Output of a DFT surrogate for real and hypothetical materials (not first-principles results):

Compound & Symmetry & Case & Functional & Remark & Transition level above valence band (0/-1) [eV] \\
\hline
Ba$_{3}$Al$_{3}$As$_{5}$ & #167 & silicon incorporated on the arsenic sublattice & ML-r2SCAN+rVV10 with HSE06 band edges & further charges may be stable & 0.58 \\
Al$_{6}$TeO$_{12}$ & #148 & carbon incorporated on the oxygen sublattice & ML-HSE06 & further charges may be stable & 3.74 \\